Formula, Space group, Functional, R2SCAN gap without the coupling [eV]
Cs2NbOF5, I4mm, ML-r²SCAN, 5.00
ZnY2SrTe3Se2, "Pnma, #62", ML-r²SCAN, 1.34
Ba3B6O11(OH)2, Pc, ML-r²SCAN, 5.37
GaZn2PN4, "Pmn2_1, #31", ML-r²SCAN, 2.71
Ag2BaTe2, "P-3m1, #164", ML-r²SCAN, 1.40
BiLaSrO4, "Imma, #74", ML-r²SCAN, 2.54
BiV3Mg3Gd2O15, "Pm, #6", ML-r²SCAN, 3.36
Os2La2Sr3O3F10, "P-1, #2", ML-r²SCAN, 1.78
BiTi2Zr2Y3O14, "C2/c, #15", ML-r²SCAN, 3.21
Sn2Al2Se5, "C2/m, #12", ML-r²SCAN, 0.60
W3RuSnBa2O11, "Cm, #8", ML-r²SCAN, 1.38
KCl7, "Cmcm, #63", ML-r²SCAN, 2.20
Bi2O(PO4), C2/c, ML-r²SCAN, 1.71
C13H11BrO4, P-1, ML-r²SCAN, 2.69
NH4La(C2O4)(SO4)·H2O, "P2_1/c, #14", ML-r²SCAN, 4.04
Sc2O2Se, "P-3m1, #164", ML-r²SCAN, 1.44
Au2KCsS2, "Amm2, #38", ML-r²SCAN, 2.24
PbSe2O6, "P2_1/c, #14", ML-r²SCAN, 2.07
FrSrNb2O6F, Immm, ML-r²SCAN, 2.52
C31H26Br2O4S2, "P1, #1", ML-r²SCAN, 3.11
MgSb2S4, "C2/m, #12", ML-r²SCAN, 1.65
LuSrRbTeO6, "F-43m, #216", ML-r²SCAN, 3.70
C16H24Cl2P2O4, "P-1, #2", ML-r²SCAN, 4.35
PbCs2ICl3, "I4mm, #107", ML-r²SCAN, 2.89
ZnSbF5, "C2/c, #15", ML-r²SCAN, 4.69
Bi2SrRa3O9, "P-3m1, #164", ML-r²SCAN, 0.30
BeSbO2Br, "P2_1/m, #11", ML-r²SCAN, 3.39
SrGe5Se6, "C2/m, #12", ML-r²SCAN, 0.70
AsOF, Pna21, ML-r²SCAN, 4.67
Sn7Ca2O16, "R-3, #148", ML-r²SCAN, 2.82
C2H5ClN6PbSe, "P2_1/c, #14", ML-r²SCAN, 3.27
VRbOCl4, "C2, #5", ML-r²SCAN, 1.56